Rough figures, taken from calculations and perturbed at random

Q: What does approximate HSE06 give for C on Ge's site next to N on Ge's site in diamond-cubic Ge in Fd-3m?
A: The binding energy of the complex (neutral pair from neutral constituents, energy released on pairing) is 0.81 eV.

Q: What does approximate HSE06 give for the Sn_{Ga}-N_{O} associate in monoclinic gallium(III) oxide?
A: The binding energy of the complex ((N_{O}-Sn_{Ga})• from N_{O}× + Sn_{Ga}•, energy released on pairing) is -0.1 eV.